Estimates for ideal, clean interfaces

ML-r²SCAN+rVV10 predicts that Pm-3m ZrRh3(110) on P63/mmc Ti(0001) has an ideal work of separation (W_sep) of 5.75 J/m².